interface between Nb3Pt and c-BN (001) / ML-r2SCAN with HSE06 band edges (remark: this method failed a lab check) / electron barrier 3.5 eV
amorphous Si60Al28Ta12 oxide / ML-r²SCAN (remark: a learned potential made the glass) / formation energy -2.9 eV/atom
Cr15H15Cl5Cu5N3Se3 [Cm] / ML-r2SCAN+rVV10 / predicted band gap 0.3 eV
La3Sc7Al24Ga3Ir8 [P4/mmm] / ML-r²SCAN / shear modulus 75 GPa
(0001) Zr6Nb3C8 surface [P-31m] / ML-r²SCAN / work function 4.4 eV
Cs12HoAlSb6 [P2_1] / ML-r2SCAN+rVV10 (remark: 4f levels left out) / predicted band gap 1.1 eV
MgSe [P6_3mc], Mg-site Co (Co_{Mg}), growth conditions giving the lowest defect formation energy / ML-r2SCAN with HSE06 band edges (remark: further charges may be stable) / formation energy with Fermi level in mid gap 0.4 eV
(100) KBa3Ta4O12 surface [Amm2] / ML-r²SCAN / surface energy 1.1 J/m2
Ca3Lu4O9 [R3] / ML-HSE06 with spin-orbit coupling where it matters, over all directions / mean electron effective mass 0.5 m_e
V6PdIr [Pm-3] / ML-r²SCAN / formation energy -0.3 eV/atom
Y2In2Se5 [P222] / ML-r2SCAN+rVV10 / mean electron effective mass 0.6 m_e